Estimated by a model fitted to DFT

## P63/mmc MoS2(0001) with a P63/mmc Ru(10-10) overlayer
ML-estimated r2SCAN+rVV10 results
remark: this method failed a lab check: work of separation
work of separation: 1.7 J/m²

## Fm-3m Cs2GeF6(111) with a P63/mmc Re(0001) overlayer
ML-estimated r2SCAN+rVV10 results
remark: this method failed a lab check: work of separation
work of separation: 0.3 J/m²

## P63/mmc BN(0001) with a P63/mmc Ti3AlC2(0001) overlayer
ML-estimated r2SCAN+rVV10 results
remark: this method failed a lab check: work of separation
work of separation: 1.2 J/m²

## Fm-3m Rh(110) on P-3m1 MgO2H2(0001)
ML-estimated r2SCAN+rVV10 results
remark: this method failed a lab check: work of separation
work of separation: 0.6 J/m²

## I4/mmm Ba2ZrO4(001) with an I4/mmm NbGa3(001) overlayer
ML-estimated r2SCAN+rVV10 results
remark: this method failed a lab check: work of separation
work of separation: 0.7 J/m²

## P63/mmc Hf(0001) with a P6/mmm NbAu2(10-10) overlayer
ML-estimated r2SCAN+rVV10 results
work of separation: 5 J/m²

## P63/mmc V2GaC(0001) with a P-3m1 SiTe2(10-10) overlayer
ML-estimated r2SCAN+rVV10 results
work of separation: 2.9 J/m²

## R-3c TeO3(11-20) with a Fm-3m Pt(100) overlayer
ML-estimated r2SCAN+rVV10 results
remark: this method failed a lab check: work of separation
work of separation: 2.4 J/m²

## Immm Li2PdO2(001) with an I4/mmm Gd2BiO2(103) overlayer
ML-estimated r2SCAN+rVV10 results
remark: this method failed a lab check: work of separation
work of separation: 1.1 J/m²

## I-4 Ni3P(110) on Fm-3m YP(100)
ML-estimated r2SCAN+rVV10 results
work of separation: 1.9 J/m²

## Pm-3m NdZn(100) with an Im-3m W(110) overlayer
ML-estimated r2SCAN+rVV10 results
work of separation: 3.6 J/m²

## Fm-3m PtSn2(111) with an Im-3m Cs(111) overlayer
ML-estimated r2SCAN+rVV10 results
work of separation: 1 J/m²

## R-3 CaSnO3(0001) with a Fm-3m Ir2P(100) overlayer
ML-estimated r2SCAN+rVV10 results
remark: this method failed a lab check: work of separation
work of separation: 1.2 J/m²

## Pm-3n Nb3Pt(110) with a P4/mbm Hf3Si2(110) overlayer
ML-estimated r2SCAN+rVV10 results
work of separation: 5 J/m²

## Pm-3m YMg(111) with a Fm-3m TiN(100) overlayer
ML-estimated r2SCAN+rVV10 results
work of separation: 1.6 J/m²

## Fm-3m Ni(111) on I-4m2 KGa3(112)
ML-estimated r2SCAN+rVV10 results
remark: this method failed a lab check: work of separation
work of separation: 2.5 J/m²